- FePdB (Fmmm), (113) facet: ML-RPBE adsorption energy of atomic hydrogen at the GGA-RPBE level -0.3 eV
- MgSi4C4 (R-3m), substitutional Se on the C site (SeC): ML-DFT (r2SCAN) (remark: further charges may be stable) (0/-1) CTL above the VBM 2.3 eV
- GaCr2Ti2S8 (Imm2): ML-DFT (r2SCAN) shear modulus G 40 GPa
- VRh5Ga4 (Cmmm): ML-DFT (r2SCAN) predicted electronic band gap 0.0 eV
- NpW4Ir5 (P4/mmm): ML-DFT (r2SCAN) ωp 5.4 eV
- Ta2CoSi2 (C2/m): ML-DFT (r2SCAN) shear modulus G 131 GPa
- C17H13FO4Se (P-1): ML-r2SCAN+rVV10 effective mass of electrons 7 m0
- PtGe(001)/BaMg2P2(0001): ML-r2SCAN+rVV10 (remark: this method failed a lab check) W_sep 1.3 J/m2